Estimated by a model fitted to DFT

{"compound": "Cmcm BaZnOS(110) on R-3m NaLuS2(0001)", "method": "estimated r2SCAN+rVV10", "work of separation per unit area [J/m²]": 1.1}
{"compound": "P-62m Pd2Si(10-10) on R-3m Bi(01-12)", "method": "estimated r2SCAN+rVV10", "work of separation per unit area [J/m²]": 1.6}
{"compound": "Fm-3m La (100)/P21/c NdSe2 (100) interface", "method": "estimated r2SCAN+rVV10", "remark": "this method failed a lab check: work of separation", "work of separation per unit area [J/m²]": 1.8}
{"compound": "P63/mmc AuSn (10-10)/Im-3m Li (100) interface", "method": "estimated r2SCAN+rVV10", "work of separation per unit area [J/m²]": 2}
{"compound": "Pnma HfSi (001)/P4/mmm TiAlN2 (001) [rock salt (100)] interface", "method": "estimated r2SCAN+rVV10", "work of separation per unit area [J/m²]": 1.9}
{"compound": "P63/mmc Hf (10-10)/P6/mmm TiB2 (0001) interface", "method": "estimated r2SCAN+rVV10", "work of separation per unit area [J/m²]": 7.9}
{"compound": "Fm-3m Ni(111) on R-3m NaLuS2(10-14)", "method": "estimated r2SCAN+rVV10", "remark": "this method failed a lab check: work of separation", "work of separation per unit area [J/m²]": 1.4}
{"compound": "P63/mmc Sm (0001)/Pnnm InS (101) interface", "method": "estimated r2SCAN+rVV10", "remark": "this method failed a lab check: work of separation", "work of separation per unit area [J/m²]": 2.3}
{"compound": "P63/mmc Cr2AlC (0001)/I4/mcm CuAl2 (101) interface", "method": "estimated r2SCAN+rVV10", "work of separation per unit area [J/m²]": 4.1}
{"compound": "P63/mmc Hf (0001)/Pm-3m Cu3Au (100) interface", "method": "estimated r2SCAN+rVV10", "work of separation per unit area [J/m²]": 4.2}
{"compound": "Tl(0001) on RuB2(110) (ruthenium diboride structure)", "method": "estimated r2SCAN+rVV10", "remark": "this method has passed no lab check, and failed one on pairs that react", "interface separation energy [J/m²]": 1.5}
{"compound": "Im-3m Cr(110) on I-42d CuGaSe2(101)", "method": "estimated r2SCAN+rVV10", "remark": "this method failed a lab check: work of separation", "work of separation per unit area [J/m²]": 2.1}
{"compound": "Pm-3m YPt3 (100)/P63/mmc Zr (0001) interface", "method": "estimated r2SCAN+rVV10", "work of separation per unit area [J/m²]": 5.7}
{"compound": "I-42d AgGaS2 (101)/Pbca PdSe2 (001) interface", "method": "estimated r2SCAN+rVV10", "work of separation per unit area [J/m²]": 0.4}
{"compound": "P63/mmc Sm (0001)/I4/mcm Ni2B (110) interface", "method": "estimated r2SCAN+rVV10", "work of separation per unit area [J/m²]": 3.9}
{"compound": "Rh (111)/Mo-terminated Mo3Si (110) interface", "method": "estimated r2SCAN+rVV10", "remark": "this method has passed no lab check, and failed one on pairs that react", "interface separation energy [J/m²]": 5.2}
{"compound": "Im-3m K (111)/P-3m1 Co2AlSi2 (0001) interface", "method": "estimated r2SCAN+rVV10", "work of separation per unit area [J/m²]": 1.3}
{"compound": "Fm-3m Co(111) on C2/m Ni3Sn4(001)", "method": "estimated r2SCAN+rVV10", "work of separation per unit area [J/m²]": 2.9}
{"compound": "R-3m PdCoO2(0001) on P42/mbc SeO2(100)", "method": "estimated r2SCAN+rVV10", "remark": "this method failed a lab check: work of separation", "work of separation per unit area [J/m²]": 1.8}
{"compound": "P6/mmm NbB2(10-11) on Pbcn FeAl3Si2(110)", "method": "estimated r2SCAN+rVV10", "work of separation per unit area [J/m²]": 2.5}
{"compound": "C2/m Hf2Te (001)/P-3m1 La2O3 (01-11) interface", "method": "estimated r2SCAN+rVV10", "remark": "this method failed a lab check: work of separation", "work of separation per unit area [J/m²]": 1.3}
{"compound": "Fm-3m PbTe (110)/R-3m RbNdO2 (10-14) interface", "method": "estimated r2SCAN+rVV10", "work of separation per unit area [J/m²]": 0.5}
{"compound": "I4/mcm Hf2Ge (211)/Fm-3m ZrC (100) interface", "method": "estimated r2SCAN+rVV10", "work of separation per unit area [J/m²]": 2.5}
{"compound": "P-3m1 MgAl2C2 (0001)/R-3m CuInO2 (01-12) interface", "method": "estimated r2SCAN+rVV10", "work of separation per unit area [J/m²]": 1.9}
{"compound": "Fm-3m Na2S (110)/I-43d Th3Sb4 (110) interface", "method": "estimated r2SCAN+rVV10", "work of separation per unit area [J/m²]": 0.9}
{"compound": "Os (0001)/PbWO4 (101) interface", "method": "estimated r2SCAN+rVV10", "remark": "this method failed a lab check: a work of adhesion's change between two substrates", "interface separation energy [J/m²]": 0.9}
{"compound": "Pnma Ni2Ge(100) on Ibam Ba2ZnSb2(011)", "method": "estimated r2SCAN+rVV10", "remark": "this method failed a lab check: work of separation", "work of separation per unit area [J/m²]": 1.6}
{"compound": "Fm-3m Cu (111)/P63mc MgTe (10-10) interface", "method": "estimated r2SCAN+rVV10", "remark": "this method failed a lab check: work of separation", "work of separation per unit area [J/m²]": 1.1}
{"compound": "Pnma CaSnO3 (001)/R-3 CaSnF6 (01-12) interface", "method": "estimated r2SCAN+rVV10", "work of separation per unit area [J/m²]": 1.2}
{"compound": "P63/mmc Ti3Al (0001)/Fm-3m PaAs (100) interface", "method": "estimated r2SCAN+rVV10", "work of separation per unit area [J/m²]": 2.9}
{"compound": "Pm-3m ErMg (100)/P-3m1 BaMg2As2 (0001) interface", "method": "estimated r2SCAN+rVV10", "remark": "this method failed a lab check: work of separation", "work of separation per unit area [J/m²]": 1.5}
{"compound": "I4/mmm TiGa3(001) on I4/mcm CoSn2(110)", "method": "estimated r2SCAN+rVV10", "work of separation per unit area [J/m²]": 2.1}